Surrogate-model predictions

Calculations on Cu3AsS4 (010) deposited on AgCu2PS4 (010) with ML-predicted r2SCAN+rVV10 yield a work of separation (WoS) of 0.7 J m-2. Calculations on Im-3m Mo(110) on P63/mmc Zr(0001) with ML-predicted r2SCAN+rVV10 yield a work of separation (WoS) of 4.47 J m-2. Calculations on ruthenium diboride (110) deposited on V3Sb (110) with ML-predicted r2SCAN+rVV10 yield a work of separation (WoS) of 5.28 J m-2. With ML-predicted r2SCAN+rVV10, we obtain for LuMg (100) deposited on dicobalt boride (101) a work of separation (WoS) of 3.79 J m-2. Calculations on niobium monoxide (100) deposited on radium (110) with ML-predicted r2SCAN+rVV10 yield a work of separation (WoS) of 1.47 J m-2. Calculations on Fm-3m K2Se(111) on R-3m AgScO2(01-12) with ML-predicted r2SCAN+rVV10 yield a work of separation (WoS) of 0.4 J m-2. With ML-predicted r2SCAN+rVV10, we obtain for rubidium chloride (100) deposited on CdZnTe2 (100) [zincblende (110)] a work of separation (WoS) of 0.2 J m-2. With ML-predicted r2SCAN+rVV10, we obtain for MgSe2 (110) deposited on CaPtO3 (011) a work of separation (WoS) of 1.48 J m-2. With ML-predicted r2SCAN+rVV10, we obtain for iron (110) deposited on lead zirconate (001) (remark: this method failed a lab check: work of separation) a work of separation (WoS) of 1.47 J m-2. With ML-predicted r2SCAN+rVV10, we obtain for scandium monosilicide (010) deposited on magnesium silicon arsenide (110) (remark: this method failed a lab check: work of separation) a work of separation (WoS) of 1.52 J m-2. Calculations on copper gallium diselenide (103) deposited on indium fluoride (01-12) with ML-predicted r2SCAN+rVV10 yield a work of separation (WoS) of 0.81 J m-2. With ML-predicted r2SCAN+rVV10, we obtain for α-W (110) deposited on tantalum disulfide (0001) a work of separation (WoS) of 2.22 J m-2. Calculations on Nb3B2 (111) deposited on ruthenium (0001) with ML-predicted r2SCAN+rVV10 yield a work of separation (WoS) of 5.18 J m-2. With ML-predicted r2SCAN+rVV10, we obtain for trinickel silicide (100) deposited on Co2FeAl (100) a work of separation (WoS) of 4.4 J m-2. With ML-predicted r2SCAN+rVV10, we obtain for P4/mmm BaNb4O6(001) on P42/mnm FeF2(001) (remark: this method failed a lab check: work of separation) a work of separation (WoS) of 1.42 J m-2. Calculations on fcc cobalt (111) deposited on actinium dihydride (111) with ML-predicted r2SCAN+rVV10 yield a work of separation (WoS) of 2.3 J m-2. Calculations on Fm-3m Pt(111) on Immm RbO(011) with ML-predicted r2SCAN+rVV10 (remark: this method failed a lab check: work of separation) yield a work of separation (WoS) of 0.76 J m-2. Calculations on R3c BiAlO3(11-20) on Cmcm La3TaO7(001) with ML-predicted r2SCAN+rVV10 yield a work of separation (WoS) of 1.81 J m-2. Calculations on holmium monosulfide (100) deposited on sodium (100) with ML-predicted r2SCAN+rVV10 yield a work of separation (WoS) of 0.54 J m-2. With ML-predicted r2SCAN+rVV10, we obtain for CuAu (110) deposited on RuGa2 (111) (remark: this method failed a lab check: work of separation) a work of separation (WoS) of 2.56 J m-2. With ML-predicted r2SCAN+rVV10, we obtain for P6222 NbSi2(10-10) on I-42d AgInTe2(110) (remark: this method failed a lab check: work of separation) a work of separation (WoS) of 1.6 J m-2. With ML-predicted r2SCAN+rVV10, we obtain for LaCd (110) deposited on orthorhombic cesium lead bromide (010) (remark: this method failed a lab check: work of separation) a work of separation (WoS) of 1.29 J m-2. With ML-predicted r2SCAN+rVV10, we obtain for TiIr3 (110) deposited on molybdenum monocarbide (11-20) a work of separation (WoS) of 5.09 J m-2. Calculations on cesium bromide (110) deposited on rubidium azide (112) with ML-predicted r2SCAN+rVV10 yield a work of separation (WoS) of 0.44 J m-2.